Estimated by a model fitted to DFT

According to estimated r²SCAN+rVV10, W2C(010) [Pbcn] on top of Nb2AlC(0001) [P63/mmc] has a work of separation W_sep of 5.5 J/m2.

At the estimated r²SCAN+rVV10 level, Li2Se(110) [Fm-3m] on top of Ba2SnO4(001) [I4/mmm] shows a work of separation W_sep of 0.8 J/m2.

According to estimated r²SCAN+rVV10, P41212 SiO2(001) on I-42d CaGeN2(001) has a work of separation W_sep of 3 J/m2.

At the estimated r²SCAN+rVV10 level, ZrSiS(001) [P4/nmm] on top of Ta2Ni(110) [I4/mcm] shows a work of separation W_sep of 2.9 J/m2.

At the estimated r²SCAN+rVV10 level, Ir(100) [Fm-3m] on top of ZnSe2(100) [Pa-3] (remark: this method failed a lab check: work of separation) shows a work of separation W_sep of 2.9 J/m2.

At the estimated r²SCAN+rVV10 level, VP(10-10) [P63/mmc] on top of ScPt(110) [Pm-3m] shows a work of separation W_sep of 2.3 J/m2.

According to estimated r²SCAN+rVV10, V3Ge(110) [Pm-3n] on top of MoO2(100) [P42/mnm] has a work of separation W_sep of 3.8 J/m2.

At the estimated r²SCAN+rVV10 level, MoSi2(110) [I4/mmm] on top of Ta(111) [Im-3m] shows a work of separation W_sep of 4.5 J/m2.

At the estimated r²SCAN+rVV10 level, Pd(100) [Fm-3m] on top of Co2FeAl(111) [Fm-3m] shows a work of separation W_sep of 3.8 J/m2.

According to estimated r²SCAN+rVV10, Fe2B(001) [I4/mcm] on top of VH2(111) [Fm-3m] has a work of separation W_sep of 4 J/m2.

According to estimated r²SCAN+rVV10, Co2B(211) [I4/mcm] on top of Tb(10-10) [P63/mmc] has a work of separation W_sep of 4 J/m2.

At the estimated r²SCAN+rVV10 level, YB12(100) [Fm-3m] on top of Si3Ge(112) [P-4m2] [diamond structure (110)] (remark: this method failed a lab check: work of separation) shows a work of separation W_sep of 2.4 J/m2.

At the estimated r²SCAN+rVV10 level, CuAu(110) [P4/mmm] on top of Ni(110) [Fm-3m] shows a work of separation W_sep of 3.3 J/m2.

At the estimated r²SCAN+rVV10 level, TiH2(112) [I4/mmm] on top of NaBr(100) [Fm-3m] (remark: this method failed a lab check: work of separation) shows a work of separation W_sep of 0.5 J/m2.

According to estimated r²SCAN+rVV10, Sr4As2O(101) [I4/mmm] on top of MoS2(0001) [P63/mmc] has a work of separation W_sep of 0.7 J/m2.

At the estimated r²SCAN+rVV10 level, ScB2(10-11) [P6/mmm] on top of VNi3(101) [I4/mmm] shows a work of separation W_sep of 4.5 J/m2.

According to estimated r²SCAN+rVV10, Tl(0001) on top of γ-LiAlO2-type LiAlO2(100) (remark: this method failed a lab check: a work of adhesion's change between two substrates) has a work of separation W_sep of 0.4 J/m2.

At the estimated r²SCAN+rVV10 level, P-3m1 PtTe2(0001) on Fm-3m VN(100) shows a work of separation W_sep of 0.8 J/m2.

At the estimated r²SCAN+rVV10 level, In(001) [I4/mmm] on top of Bi2SiO5(100) [Cmc21] (remark: this method failed a lab check: work of separation) shows a work of separation W_sep of 0.9 J/m2.

According to estimated r²SCAN+rVV10, Rh2P(110) [Fm-3m] on top of Sr2B2O5(001) [P21/c] (remark: this method failed a lab check: work of separation) has a work of separation W_sep of 1.1 J/m2.

At the estimated r²SCAN+rVV10 level, BaAgSb(10-10) [P63/mmc] on top of CsAu(110) [Pm-3m] shows a work of separation W_sep of 0.5 J/m2.

According to estimated r²SCAN+rVV10, Nb2C(100) [Pnma] on top of AuSn4(001) [Ccce] has a work of separation W_sep of 2.6 J/m2.

According to estimated r²SCAN+rVV10, TiSi2(001) [Fddd] on top of TiRe(100) [Pm-3m] has a work of separation W_sep of 5.2 J/m2.

At the estimated r²SCAN+rVV10 level, NbN(10-12) [P-6m2] on top of VIr3(100) [Pm-3m] shows a work of separation W_sep of 5 J/m2.